Estimates for ideal, clean interfaces

According to ML-r2SCAN+rVV10, Cu(001) on Sr-ended SrHfO3(010) (orthorhombic perovskite structure) (remark: this method failed a lab check: a work of adhesion's change between two substrates) has a work of separation of 1.08 J/m².